Approximate values from a learned model

According to ML-r2SCAN meta-GGA, the (11-23) surface plane of hexagonal MgAl$_{2}$SiC$_{3}$ (P6$_{3}$mc, no. 186) has an E$_{vac}$ − E$_{VBM}$ of 4.10 eV.